Machine-learning estimates for known or invented materials (not simulated directly):

compound & symmetry & case & method & remark & result \\
\hline
amorphous Si-doped BaO (23 cation % Si) & - & - & ML-r2SCAN+rVV10 & a learned potential made the glass & volumetric mass density 5.13 g/cm³ \\
CaAgScS$_{3}$ & P2$_{1}$/m & Zr at the Sc position & ML-r2SCAN with HSE06 band edges & further charges may be stable & charge-state transition level (+/0) referenced to the VBM 1.42 eV \\
Rh4Zn3In & Im-3m & - & ML-r²SCAN & - & compression modulus 191 GPa \\
amorphous Co56B24W11Ta9 & - & - & ML-r²SCAN & a learned potential made the glass & formation energy 0.00 eV/atom \\
Ti$_{2}$RuO & P4/nmm & - & ML-r²SCAN & - & compression modulus 217 GPa \\
Mn$_{3}$Al$_{12}$Ga$_{4}$Fe$_{3}$ & C2/m & - & ML-PBEsol & - & shear modulus 78 GPa \\
Pt7ZnSb2 & I4/mmm & - & ML-r²SCAN & - & predicted band gap E$_{g}$ 0.00 eV \\
CaSc$_{2}$S$_{4}$ & I4$_{1}$/a & - & ML-r²SCAN & - & E$_{form}$ -2.23 eV/atom \\
Tb$_{2}$CdTe$_{4}$ & Fd$\bar{3}$m & Cd-on-Te antisite & ML-r2SCAN with HSE06 band edges & further charges may be stable; 4f levels left out & acceptor ionization energy (0/-) 1.23 eV \\
LuSn2O5I & P2/m & - & ML-r²SCAN & - & ε$_{∞}$ (r2SCAN) 4.31 \\
crystalline Si$_{3}$Mo/ZrO$_{2}$ & - & - & ML-r²SCAN & a learned potential made the glass & W$_{sep}$ (unrelaxed) 1.81 J/m2 \\
Sr3TiCe2O9 & C2 & - & ML-r2SCAN+U and PBEsol+U & - & static dielectric constant ε$_{0}$ 34.8 \\
bilayer CuTe$_{2}$Br & - & - & ML-r2SCAN+rVV10 & this method failed a lab check & work of adhesion (W$_{ad}$) 0.314 J/m2 \\
ordered Hg$_{0.5}$Zn$_{0.5}$Se & Pnma & - & ML-HSE06 & - & predicted band gap E$_{g}$ 1.23 eV \\
Bi3NTe3 & R3m & - & ML-HSE06+D3 & - & predicted band gap E$_{g}$ 0.55 eV \\
Ta$_{6}$O$_{5}$N$_{2}$ & I4/mmm & paired Ta-on-N and N-on-Ta antisites, charge: 0 & ML-r²SCAN & - & defect formation energy E$_{form}$ of a closely spaced antisite pair 6.31 eV \\